Within an ML model of the study of a defect (r2SCAN, against HSE06's band edges), a silver interstitial (Ag(i)) in AlTaO4 [C2/m] (remark: further charges may be stable) is found to have a defect formation energy for a midgap Fermi level, minimized over the allowed atomic chemical potentials of 2.20 eV. Within ML-r2SCAN with HSE06 band edges, interstitial titanium (Ti(i)) in Ti3O3N2 [Cm] (in the growth regime where the defect forms most readily) (remark: further charges may be stable) is found to have a formation energy (EF = Eg/2) of -1.06 eV. Within ML-r2SCAN with HSE06 band edges, a sulfur vacancy (V(S)) in Na2MgCu2GeSe2S5 [Pm] (in the growth regime where the defect forms most readily) (remark: further charges may be stable) is found to have a formation energy (EF = Eg/2) of 0.76 eV. Within ML-r2SCAN+rVV10 with HSE06 band edges, barium replacing potassium (Ba(K)) in cubic CsK2Sb (in the growth regime where the defect forms most readily) (remark: further charges may be stable) is found to have a formation energy (EF = Eg/2) of 0.17 eV. F on Se's site in ZrSe2 [Pbca] (in the growth that favours it most) was studied in ML-r2SCAN with HSE06 band edges (remark: further charges may be stable), where its formation energy (EF = Eg/2) equals 0.54 eV. Within ML-r2SCAN with HSE06 band edges, a magnesium-on-hafnium antisite defect (Mg(Hf)) in Mg4HfN4 [I41/a] (in the growth regime where the defect forms most readily) (remark: further charges may be stable) is found to have a formation energy (EF = Eg/2) of 2.43 eV. An indium vacancy (V(In)) in InGaAlSb3 [Imm2] (in the growth regime where the defect forms most readily) was studied in ML-r2SCAN+rVV10 with HSE06 band edges (remark: further charges may be stable), where its formation energy (EF = Eg/2) equals 1.86 eV. Within an ML model of the study of a defect (r2SCAN+rVV10, against HSE06's band edges), Zr on Sn's site in MgZnSn2As4 [I-4] (remark: further charges may be stable) is found to have a defect formation energy for a midgap Fermi level, minimized over the allowed atomic chemical potentials of 1.66 eV. A magnesium interstitial (Mg(i)) in scheelite HfGeO4 was studied in an ML model of the study of a defect (r2SCAN, against HSE06's band edges) (remark: further charges may be stable), where its defect formation energy for a midgap Fermi level, minimized over the allowed atomic chemical potentials equals 3.48 eV. A selenium-on-oxygen antisite defect (Se(O)) in Sr6SeO5 [C2/m] (in the growth regime where the defect forms most readily) was studied in ML-r2SCAN+rVV10 with HSE06 band edges (remark: further charges may be stable), where its formation energy (EF = Eg/2) equals 2.02 eV. A cadmium-on-beryllium antisite defect (Cd(Be)) in CdBeTe2 [Cm] (in the growth regime where the defect forms most readily) was studied in ML-r2SCAN with HSE06 band edges (remark: further charges may be stable), where its formation energy (EF = Eg/2) equals 0.02 eV. Within an ML model of the study of a defect (r2SCAN, against HSE06's band edges), a calcium interstitial (Ca(i)) in YBiO3 [R3c] (remark: further charges may be stable) is found to have a defect formation energy for a midgap Fermi level, minimized over the allowed atomic chemical potentials of 3.30 eV. A silicon vacancy (V(Si)) in Cu3Sn2Si3P6 [I-43m] (in the growth regime where the defect forms most readily) was studied in ML-r2SCAN+rVV10 with HSE06 band edges (remark: further charges may be stable), where its formation energy (EF = Eg/2) equals 1.45 eV. Within ML-r2SCAN+rVV10 with HSE06 band edges, Ni on Tl's site in Tl2Ni3Te3S [P21] (in the growth that favours it most) (remark: further charges may be stable) is found to have a formation energy (EF = Eg/2) of 1.19 eV. Within ML-r2SCAN with HSE06 band edges, chromium replacing boron (Cr(B)) in TmBO3 [Pnma] (in the growth regime where the defect forms most readily) (remark: further charges may be stable) is found to have a formation energy (EF = Eg/2) of 1.52 eV. Within an ML model of the study of a defect (r2SCAN, against HSE06's band edges), a hydrogen interstitial (H(i)) in Sr2TiGeO6 [Fm-3m] (remark: further charges may be stable) is found to have a defect formation energy for a midgap Fermi level, minimized over the allowed atomic chemical potentials of 1.15 eV. Within an ML model of the study of a defect (r2SCAN, against HSE06's band edges, with one trapped carrier's self-interaction removed), N on C's site in Sn7CO16 [Immm] (remark: further charges may be stable) is found to have a defect formation energy for a midgap Fermi level, minimized over the allowed atomic chemical potentials of 2.87 eV. Within ML-r2SCAN+rVV10 with HSE06 band edges, a gallium vacancy (V(Ga)) in ordered CuIn0.5Ga0.5Te2 [I-42m] (in the growth regime where the defect forms most readily) (remark: further charges may be stable) is found to have a formation energy (EF = Eg/2) of 1.30 eV. Within an ML model of the study of a defect (r2SCAN+rVV10, against HSE06's band edges), a nitrogen vacancy (V(N)) in ordered Zr0.875Ti0.125ZnN2 [R-3m] (remark: further charges may be stable) is found to have a defect formation energy for a midgap Fermi level, minimized over the allowed atomic chemical potentials of 0.88 eV. Within ML-r2SCAN with HSE06 band edges, interstitial oxygen (O(i)) in KBO2 [R-3c] (in the growth regime where the defect forms most readily) (remark: further charges may be stable) is found to have a formation energy (EF = Eg/2) of 1.87 eV. A carbon interstitial (C(i)) in ordered In0.875Ga0.125P [F-43m] was studied in an ML model of the study of a defect (r2SCAN+rVV10, against HSE06's band edges) (remark: further charges may be stable), where its defect formation energy for a midgap Fermi level, minimized over the allowed atomic chemical potentials equals 4.45 eV. Aluminum replacing zinc (Al(Zn)) in ordered Mg0.25Cd0.25Zn0.5Te [I-42m] (in the growth regime where the defect forms most readily) was studied in ML-r2SCAN+rVV10 with HSE06 band edges (remark: further charges may be stable), where its formation energy (EF = Eg/2) equals 0.07 eV. Within ML-r2SCAN with HSE06 band edges, interstitial sulfur (S(i)) in CoRhS3 [R-3] (in the growth regime where the defect forms most readily) (remark: further charges may be stable) is found to have a formation energy (EF = Eg/2) of 3.27 eV. Within ML-r2SCAN with HSE06 band edges, lanthanum replacing mercury (La(Hg)) in Cu2HgSiTe2S2 [C2] (in the growth regime where the defect forms most readily) (remark: further charges may be stable) is found to have a formation energy (EF = Eg/2) of 1.72 eV.